Machine-learning estimates, not calculations

| compound | case | method | pairing energy (neutral pair from neutral constituents, energy released on pairing) [eV] |
|---|---|---|---|
| ferroelectric orthorhombic hafnium oxide | interstitial sodium atom complexed with an interstitial iron atom | surrogate HSE06 hybrid DFT | 0.63 |